Q: What does ML-r²SCAN give for Ti$_3$La$_7$SiB$_{35}$ [P$\bar{6}$2c]?
A: The K$_0$ is 166 GPa.

Task: estimate the ML-r²SCAN result for Na2Nb6Pd5Rh [C2/m].
Answer: K$_0$ 85 GPa